Estimated by a model fitted to DFT

formula & space group & system & method & result \\
\hline
α-Ge & - & Co-Pd pair (Coᵢ–Pd_Ge) & ML-HSE06 & complex binding energy ((Pd_Ge-Coᵢ)⁰ from Pd_Ge⁻¹ + Coᵢ⁺¹, energy cost of separating the pair) 0.75 eV \\
alpha-quartz SiO₂ & - & K-F pair (Kᵢ–F_O) & ML-predicted HSE06 & complex binding energy (Fermi energy at mid-gap, energy cost of separating the pair) -0.8 eV \\
MgO & Fm-3m & Nb on Mg's site next to a vacancy of Mg & estimated HSE06 & complex binding energy ((Nb_Mg-V_Mg)⁻² from Nb_Mg⁰ + V_Mg⁻², energy cost of separating the pair) 0.29 eV \\
2H-WSe₂ & P6₃/mmc & vacancy-Li pair (V_W–Li_W) & estimated HSE06 & complex binding energy (neutral pair from neutral constituents, energy cost of separating the pair) 2.17 eV \\
sapphire (Al₂O₃) & - & Sn-Sn pair (Sn_Al–Sn_Al) & estimated HSE06 & complex binding energy ((Sn_Al-Sn_Al)⁻² from Sn_Al⁻¹ + Sn_Al⁻¹, energy cost of separating the pair) 0.12 eV \\
wurtzite BeO & - & Si-Hf pair (Si_Be–Hf_Be) & ML-estimated HSE06 & complex binding energy ((Hf_Be-Si_Be)⁰ from Hf_Be⁰ + Si_Be⁰, energy cost of separating the pair) 1.62 eV \\
bixbyite In₂O₃ & - & Ga-Ca pair (Ga_In–Ca_In) & estimated HSE06 & complex binding energy ((Ca_In-Ga_In)⁰ from Ca_In⁰ + Ga_In⁰, energy cost of separating the pair) 0.36 eV \\
monoclinic HfO2 & P21/c & Na on Hf's site next to Ta on Hf's site & ML-HSE06 & complex binding energy ((Na_Hf-Ta_Hf)⁻² from Na_Hf⁻³ + Ta_Hf⁺¹, energy cost of separating the pair) 0.92 eV \\